Machine-learning estimates, not calculations

According to ML-estimated r2SCAN+rVV10, Au(100) [Fm-3m] on a Gd3BiO3(20-1) [C2/m] substrate (remark: this method failed a lab check: work of separation) has a work of separation of 2.2 J/m².